Estimates, from a fitted model

Columns: ML-estimated E_g [eV]; ML-estimated bulk modulus [gigapascals]; ML-estimated volume per atom [Å³]; ML-estimated Debye temperature [K]; ML-estimated shear modulus [GPa]
InP0.95Pd0.05 | 1.32, 67, 25.2, 290, 31.3
RbLa3GeO7 | 4.95, 100, 16.51, 360, 42.8
Sr1.5B4.5Cr2Te10 | 0.78, 31, 25.4, 190, 15.6
EuZrO0.01S2.99 | 1.10, 74, 22.3, 300, 36.4
monoclinic Cd2.8Mg1.2GeS6Co0.005 (Cc, #9) | 2.89, 47, 22.9, 250, 19.6
PtSe0.4O1.6 | 1.86, 110, 13.41, 250, 36.7
Tl0.1TePb0.9 | 0.30, 40, 33.3, 160, 22.3
Ag0.4Na0.6GaO2 | 3.06, 120, 11.97, 410, 45.9
Y3GaSe6 | 2.03, 62, 25.5, 250, 26.8
NaGe2.2Si0.8P3 | 2.03, 37, 22.0, 310, 20.9
Ga1.94Al0.06Ru | 0.37, 180, 14.14, 450, 96
Na6W6S2O25 | 4.02, 45, 13.57, 290, 21.8
Zr2Se5 | 1.04, 39, 24.3, 220, 22.5
SrCa2O3 | 6.29, 100, 14.88, 540, 71
Tb(AgTe)3 | 0.60, 44, 26.9, 160, 16.4
K7V2SbS3O20 | 3.17, 31, 15.42, 320, 16.5
Mg2Si0.39Ge0.61 | 0.73, 54, 21.5, 510, 47.2
Pb3.5Te1.94S0.5Se0.06 | 0.31, 38, 31.9, 150, 19.1
InEr2Te4F | 0.99, 45, 27.6, 190, 21.8
La2.3Ca0.7Te4 | 0.98, 52, 32.0, 200, 25.6
Zn1.007Te0.945Bi0.0073Sb0.0416 | 1.99, 48, 28.4, 220, 22.6
InRbTe2 | 1.88, 17, 36.9, 140, 11.0
RbAg(CP)2 | 3.03, 16, 27.9, 170, 8.5
monoclinic ZnGa4Se7 (Pc, #7) | 2.49, 47, 24.0, 250, 24.8
ZnCo2MoO7 | 1.85, 100, 12.13, 380, 39.3
Gd0.1Ce14.9B8N25 | 3.54, 150, 13.45, 420, 69
La2Cd0.95Eu0.05S4 | 2.55, 70, 24.4, 250, 27.9
GeMo3S2O15 | 3.08, 33, 13.89, 330, 23.5
ordered Hg0.8Mg0.2S | 1.30, 57, 24.4, 180, 16.1
V6FeBiO18 | 1.69, 67, 13.82, 370, 30.9
O4Sr3 | 3.81, 90, 16.31, 380, 43.1
triclinic HoCu(WS4)2 (P-1, #2) | 1.36, 52, 20.7, 240, 25.1